Estimates for ideal, clean interfaces

We ran estimated r2SCAN+rVV10 on Ga(010) on LiF(110) (rock salt structure) (remark: this method failed a lab check: a work of adhesion's change between two substrates) and found that its ideal work of separation is 0.37 J m-2.

When Li₃As(101̄0) on a SrCl₂(111) substrate is calculated with estimated r2SCAN+rVV10, the ideal work of separation is 0.32 J m-2.

When Fm-3m Ir(111) on Cmc21 Ge2ON2(110) is calculated with estimated r2SCAN+rVV10 (remark: this method failed a lab check: work of separation), the ideal work of separation is 2.17 J m-2.

When NdMg₂(111) on a Ti₆O(0001) substrate is calculated with estimated r2SCAN+rVV10, the ideal work of separation is 2.81 J m-2.

When Fm-3m Rh(100) on Fm-3m TaC(100) is calculated with estimated r2SCAN+rVV10, the ideal work of separation is 3.81 J m-2.

We ran estimated r2SCAN+rVV10 on HfSi(210) with a Fe(110) overlayer (remark: this method has passed no lab check, and failed one on pairs that react) and found that its ideal work of separation is 3.88 J m-2.

We ran estimated r2SCAN+rVV10 on Nb₃Ge(111) on a TaSb₂(101̄) substrate and found that its ideal work of separation is 2.39 J m-2.

When hexagonal NbN(101̄0) on an Ag₂BaGeS₄(110) substrate is calculated with estimated r2SCAN+rVV10 (remark: this method failed a lab check: work of separation), the ideal work of separation is 0.7 J m-2.